Rough figures, taken from calculations and perturbed at random

Q: What does approximate HSE06 give for the C-on-Al substitution immediately neighbouring one Hf atom in place of a host Al atom in α-Al2O3 (remark: C_Al–Hf_Al(0) has rearranged away from the named sites)?
A: The +2/0 ionization level above the VBM is 4.4 eV.

Q: What does approximate HSE06 give for a P atom occupying a N site beside Cd at a Ga site in hexagonal GaN (remark: Cd_Ga–P_N(+5) can rearrange into a lower defect; Cd_Ga–P_N(+5) may not be converged; Cd_Ga–P_N(+4) can rearrange into a lower defect; Cd_Ga–P_N(+4) may not be converged; Cd_Ga–P_N can rearrange into a lower defect)?
A: The location of ε(+5/+4) above the valence band edge is -0.06 eV.

Task: estimate the approximate HSE06 result for a Mg_B substitution in c-BN.
Answer: transition level above valence band (0/-1) 1.26 eV

Q: What does approximate HSE06 give for the Mg_Ga substitutional defect immediately neighbouring an empty Ga lattice site in ZB GaAs (remark: Mg_Ga–v_Ga can rearrange into a lower defect)?
A: The location of ε(-2/-3) above the valence band edge is 0.93 eV.